According to ML-r2SCAN+rVV10 with HSE06 band edges, the TaS₂–monolayer GaSe interface (remark: this method failed a lab check) has an n-type Schottky barrier of 2.5 eV.
According to ML-r2SCAN+rVV10 with HSE06 band edges, the NbN (100)–monolayer WSSe (Se side down) interface (remark: this method failed a lab check) has an n-type Schottky barrier of 0.3 eV.
According to ML-r2SCAN+rVV10 with HSE06 band edges, the In (001)–monolayer PbI₂ interface (remark: this method failed a lab check) has an n-type Schottky barrier of -0.2 eV.
At the ML-r2SCAN+rVV10 with HSE06 band edges level, the Au (110)–monolayer BiOI interface (remark: this method failed a lab check) shows an n-type Schottky barrier of -0.4 eV.
According to ML-r2SCAN+rVV10 with HSE06 band edges, the Zn (10-10)–monolayer WSSe (S side down) interface (remark: this method failed a lab check) has an n-type Schottky barrier of 0.5 eV.
According to ML-r2SCAN+rVV10 with HSE06 band edges, the Y (0001)–monolayer WSSe (S side down) interface (remark: this method failed a lab check) has an n-type Schottky barrier of 0.6 eV.
At the ML-r2SCAN+rVV10 with HSE06 band edges level, the Ru (10-10)–monolayer phosphorene interface (remark: this method failed a lab check) shows an n-type Schottky barrier of 0.6 eV.
According to ML-r2SCAN+rVV10 with HSE06 band edges, the CoSi₂ (111)–monolayer h-BN interface (remark: this method failed a lab check) has an n-type Schottky barrier of 3.8 eV.
According to ML-r2SCAN+rVV10 with HSE06 band edges, the Al (110)–monolayer α-In₂Se₃ (tetrahedral In down) interface (remark: this method failed a lab check) has an n-type Schottky barrier of 0.2 eV.
According to ML-r2SCAN+rVV10 with HSE06 band edges, the TaC (100)–monolayer PtTe₂ interface (remark: this method failed a lab check) has an n-type Schottky barrier of 0.5 eV.
At the ML-r2SCAN+rVV10 with HSE06 band edges level, the Fe (100)–monolayer InSe interface (remark: this method failed a lab check) shows an n-type Schottky barrier of 0.9 eV.
According to ML-r2SCAN+rVV10 with HSE06 band edges, the NbC (100)–monolayer SnS interface (remark: this method failed a lab check) has an n-type Schottky barrier of 0.6 eV.
According to ML-r2SCAN+rVV10 with HSE06 band edges, the Mo (111)–monolayer ZrS₂ interface (remark: this method failed a lab check) has an n-type Schottky barrier of 0.5 eV.
At the ML-r2SCAN+rVV10 with HSE06 band edges level, the Pt₃Sn (111)–monolayer antimonene interface (remark: this method failed a lab check) shows an n-type Schottky barrier of 0.8 eV.
At the ML-r2SCAN+rVV10 with HSE06 band edges level, the Td-WTe₂–monolayer ZrNCl interface (remark: this method failed a lab check) shows an n-type Schottky barrier of 0.2 eV.